Estimated by a model fitted to DFT

ML-predicted HSE run on zircon-type hafnium silicate, Mn incorporated on the Si sublattice adjacent to N incorporated on the O sublattice finished: binding energy of the complex (neutral pair from neutral constituents, energy cost of separating the pair) = 1.1 eV
estimated HSE run on 4H-silicon carbide, Ge incorporated on the C sublattice adjacent to interstitial H (remark: shallow levels aren't counted) finished: E(+/-) - E_VBM = 1.88 eV